Estimates for ideal, clean interfaces

[surrogate r2SCAN+rVV10] Fm-3m Au(110) on Fd-3m Bi2Ir2O7(110): work of separation = 1.6 J/m²
[surrogate r2SCAN+rVV10] Sn(101) on top of ZnWO4(110) (remark: this method failed a lab check: work of separation): work of separation = 0.7 J/m²
[surrogate r2SCAN+rVV10] Cu2SnTe3(101) on top of TaN(11-20) [P-6m2]: work of separation = 2 J/m²
[surrogate r2SCAN+rVV10] R-3m PdCoO2(0001) on I-42d SiO2(001) (remark: this method failed a lab check: work of separation): work of separation = 2.4 J/m²
[surrogate r2SCAN+rVV10] Ge2As2Te5(0001) on top of XeF3(10-1): work of separation = 0.8 J/m²
[surrogate r2SCAN+rVV10] YB4(100) on top of NaHoS2(0001) (remark: this method failed a lab check: work of separation): work of separation = 1.8 J/m²
[surrogate r2SCAN+rVV10] YGe3(010) on top of ZrNi3(10-10): work of separation = 3.4 J/m²
[surrogate r2SCAN+rVV10] V8N(100) on top of CuSe2(010): work of separation = 4.6 J/m²
[surrogate r2SCAN+rVV10] BeSe(110) on top of Dy2O3(110): work of separation = 1.8 J/m²
[surrogate r2SCAN+rVV10] P6/mmm HfB2(10-11) on P-6m2 MoP(0001): work of separation = 4.8 J/m²
[surrogate r2SCAN+rVV10] YNiSb(110) on top of AgInTe2(110): work of separation = 1.7 J/m²
[surrogate r2SCAN+rVV10] film of Hf(0001) on TiO2-ended BaTiO3(001) (remark: this method failed a lab check: a work of adhesion's change between two substrates): work of separation = 3.3 J/m²